Properties predicted by machine learning for real and hypothetical materials (not first-principles results)

rhombohedral Mn3V3Se8 in R-3m, rhombohedral was studied in ML-r2SCAN, where its DOS at the Fermi level equals 0.367 per eV per atom. Within ML-r2SCAN, cubic Ba2Zr12Fe21Si15 in P-43m, cubic is found to have a DOS at the Fermi level of 0.494 per eV per atom. Within ML-r2SCAN, tetragonal Zr3GaRu4 in P4/mmm, tetragonal is found to have a DOS at the Fermi level of 0.259 per eV per atom. tetragonal Y2RuAg in P-4, tetragonal was studied in ML-r2SCAN, where its DOS at the Fermi level equals 0.529 per eV per atom. Within ML-r2SCAN, Ba2Sr8Cr in C2/m is found to have a DOS at the Fermi level of 0.83 per eV per atom. Ba2Sr33Mg18Au3 in P-31m was studied in ML-r2SCAN, where its DOS at the Fermi level equals 0.89 per eV per atom. Within ML-r2SCAN, monoclinic Pt5Sn in C2/m, monoclinic is found to have a DOS at the Fermi level of 0.78 per eV per atom. tetragonal Nd3Zn6Si6Ag2Ir6 in I4/mmm, tetragonal was studied in ML-r2SCAN, where its DOS at the Fermi level equals 0.273 per eV per atom. Within ML-r2SCAN, cubic Li2BeAlPd12 in Fm-3m, cubic is found to have a DOS at the Fermi level of 0.92 per eV per atom. rhombohedral Li3Pt8Cu in R3m, rhombohedral was studied in ML-r2SCAN, where its DOS at the Fermi level equals 0.490 per eV per atom. monoclinic As6Au3Bi in P2_1/m, monoclinic was studied in ML-r2SCAN, where its DOS at the Fermi level equals 0.131 per eV per atom. Within ML-r2SCAN, monoclinic WRh9Ga2 in P2/m, monoclinic is found to have a DOS at the Fermi level of 0.699 per eV per atom. Within ML-r2SCAN, orthorhombic Ta3Pd2Pt2 in Cmmm, orthorhombic is found to have a DOS at the Fermi level of 0.564 per eV per atom. hexagonal CaHf3C2N2 in P6_3/mmc, hexagonal was studied in ML-r2SCAN, where its DOS at the Fermi level equals 0.094 per eV per atom. Within ML-r2SCAN+rVV10, monoclinic Cr2UTe6 in C2/m, monoclinic is found to have a DOS at the Fermi level of 0.378 per eV per atom. Within ML-r2SCAN, Na2Ni4As3P in C2/m is found to have a DOS at the Fermi level of 0.480 per eV per atom. Within ML-r2SCAN, tetragonal Y2Hf2Ti2Ag4Pd9Au3 in I4mm, tetragonal is found to have a DOS at the Fermi level of 0.375 per eV per atom. Within ML-r2SCAN, tetragonal MoTi14Ge in P4/mmm, tetragonal is found to have a DOS at the Fermi level of 1.10 per eV per atom. Within ML-r2SCAN, tetragonal ZrMg2Sn2 in P4/nmm, tetragonal is found to have a DOS at the Fermi level of 0.324 per eV per atom. SrRhGa2Si2 in P-3m1 was studied in ML-r2SCAN, where its DOS at the Fermi level equals 0.258 per eV per atom. Y7ScTcGe3 in Immm was studied in ML-r2SCAN, where its DOS at the Fermi level equals 0.563 per eV per atom. Within ML-r2SCAN+rVV10, Hf7Mn2CrSb2 in C2/m is found to have a DOS at the Fermi level of 0.615 per eV per atom. Within ML-r2SCAN, tetragonal TaNbZn3Ir3 in P-42m, tetragonal is found to have a DOS at the Fermi level of 0.395 per eV per atom. Within ML-r2SCAN+U, cubic Sr4MnSb3S12 in Im-3m, cubic is found to have a DOS at the Fermi level of 0.178 per eV per atom.